Estimates for ideal, clean interfaces

crystal & method & remark & work of separation [J/m²] \\
\hline
Re(0001) deposited on InTaO$_{4}$(−111) & ML-r²SCAN+rVV10 & this method failed a lab check: a work of adhesion's change between two substrates & 1.54 \\
RbAu(100) with an AcH$_{2}$(110) overlayer & ML-r²SCAN+rVV10 & this method failed a lab check: work of separation & 0.87 \\
PdCoO$_{2}$(0001) with a PdAs$_{2}$(111) overlayer & ML-r²SCAN+rVV10 & - & 3.89 \\
ThO$_{2}$(111) with a hexagonal NbN(10-11) overlayer & ML-r²SCAN+rVV10 & this method failed a lab check: work of separation & 1.8 \\
P42/mnm RuO2(110) on P212121 BeO2H2(001) & ML-r²SCAN+rVV10 & this method failed a lab check: work of separation & 1.04 \\
MgF$_{2}$(101) with a ZrB$_{2}$(0001) overlayer & ML-r²SCAN+rVV10 & this method failed a lab check: work of separation & 1.31 \\
SnTe(111) with a Zr$_{5}$Si$_{3}$(10-11) overlayer & ML-r²SCAN+rVV10 & this method failed a lab check: work of separation & 2.17 \\
Ni(111) deposited on GaN(11−20) & ML-r²SCAN+rVV10 & this method failed its lab check & 2.43 \\
Na(111) with a Pr(0001) overlayer & ML-r²SCAN+rVV10 & - & 0.8 \\
V(110) with a Sr(10-11) overlayer & ML-r²SCAN+rVV10 & - & 1.84 \\
Pm-3m HoRh(110) on P4/mmm TiAl(110) & ML-r²SCAN+rVV10 & - & 2.93 \\
P-3m1 Ta2C(0001) on 4H SiC(0001)B & ML-r²SCAN+rVV10 & this method failed a lab check: work of separation & 5.65 \\
Ag$_{2}$BaSnS$_{4}$(010) with a BaCl$_{2}$(001) overlayer & ML-r²SCAN+rVV10 & - & 0.38 \\
CoPt(001) with a Rh$_{2}$P(111) overlayer & ML-r²SCAN+rVV10 & - & 3.04 \\
MnO(100) with a CoSi(100) overlayer & ML-r²SCAN+rVV10 & this method failed a lab check: work of separation & 1.88 \\
cubic TaN(100) with a MnGa(001) overlayer & ML-r²SCAN+rVV10 & - & 2.98 \\
Ba$_{2}$CaWO$_{6}$(001) with a Ba$_{2}$MgWO$_{6}$(100) overlayer & ML-r²SCAN+rVV10 & - & 2.92 \\
Fm-3m CaF2(110) on Pmc21 ScAlN2(110) [wurtzite (10-10)] & ML-r²SCAN+rVV10 & - & 1.38 \\
Li(110) deposited on tetragonal zirconia-type ZrO$_{2}$(101) & ML-r²SCAN+rVV10 & this method failed a lab check: a work of adhesion's change between two substrates & 1.33 \\
Pt(111) deposited on TiC(110) & ML-r²SCAN+rVV10 & this method has passed no lab check, and failed one on pairs that react & 4.98 \\
Ag$_{2}$BaSnS$_{4}$(001) with a Ta(110) overlayer & ML-r²SCAN+rVV10 & this method failed a lab check: work of separation & 2.93 \\
Pm-3m VRh3(111) on Fm-3m SrF2(111) & ML-r²SCAN+rVV10 & this method failed a lab check: work of separation & 0.72 \\
Lu$_{2}$SiO$_{5}$(10-1) with a NbC(100) overlayer & ML-r²SCAN+rVV10 & this method failed a lab check: work of separation & 1.17 \\
Mo$_{2}$N(001) with a ScSi(111) overlayer & ML-r²SCAN+rVV10 & - & 3 \\
LaNi$_{2}$(111) with a ZrGe$_{2}$(010) overlayer & ML-r²SCAN+rVV10 & - & 2.81 \\
InGaSb$_{2}$(112) [zincblende (110)] with a cubic La(111) overlayer & ML-r²SCAN+rVV10 & this method failed a lab check: work of separation & 2.06 \\
AsS$_{2}$(100) with a Ru(10-10) overlayer & ML-r²SCAN+rVV10 & this method failed a lab check: work of separation & 3.31 \\
Pm-3m Mg3NF3(100) on P3121 BaZnO2(01-12) & ML-r²SCAN+rVV10 & - & 1.24 \\
PdGa(100) with a Ti$_{5}$Si$_{3}$(10-10) overlayer & ML-r²SCAN+rVV10 & - & 3.38 \\
MgSiAs$_{2}$(110) with a RuB$_{2}$(110) overlayer & ML-r²SCAN+rVV10 & this method failed a lab check: work of separation & 1.97 \\
Ta$_{2}$C(01-11) with a Re(10-10) overlayer & ML-r²SCAN+rVV10 & - & 5.38 \\
V(110) deposited on baddeleyite-type HfO$_{2}$(111) & ML-r²SCAN+rVV10 & this method failed a lab check: a work of adhesion's change between two substrates & 2.44 \\